Surrogate-model predictions for known or invented materials:

Calculations on the Ba7CdGa32O56 (100) surface (space group C2, No. 5) with ML-r2SCAN yield a surface energy σ of 1.2 J m-2.